Machine-learning estimates, not calculations

[ML-estimated r²SCAN+rVV10] P6/mmm LaCu2(10-11) on Fm-3m Xe(111) (remark: this method failed a lab check: work of separation): ideal work of separation (W_sep) = 0.22 J/m^2
[ML-estimated r²SCAN+rVV10] Sm (0001) grown on IrGe (001): ideal work of separation (W_sep) = 3.7 J/m^2
[ML-estimated r²SCAN+rVV10] interface between Zr (0001) and OsB₂ (210) (remark: this method has passed no lab check, and failed one on pairs that react): separation work = 4.73 J/m^2
[ML-estimated r²SCAN+rVV10] Pnma GdScO3(100) on P-43m Cu3NbSe4(110): ideal work of separation (W_sep) = 0.99 J/m^2
[ML-estimated r²SCAN+rVV10] ScSb (100) grown on BiSe₂ (100) (remark: this method failed a lab check: work of separation): ideal work of separation (W_sep) = 0.9 J/m^2
[ML-estimated r²SCAN+rVV10] HfS₂ (0001) grown on Ba₂ZnAs₂ (110): ideal work of separation (W_sep) = 0.55 J/m^2
[ML-estimated r²SCAN+rVV10] P6/mmm YCu5(10-10) on P4/nmm HfSiS(001): ideal work of separation (W_sep) = 1.55 J/m^2
[ML-estimated r²SCAN+rVV10] Pm-3m YAg(111) on I4/mcm Zr2Ni(110): ideal work of separation (W_sep) = 3.23 J/m^2